| compound | space group | system | functional | result |
|---|---|---|---|---|
| Mo | No. 229 | dilute Mn dopant | ML-DFT (r2SCAN) | solution enthalpy referenced to the pure solute element 0.24 eV |
| MgGe2F6 | No. 150 | - | ML-DFT (r2SCAN) | hole effective mass mh* 2.82 mₑ |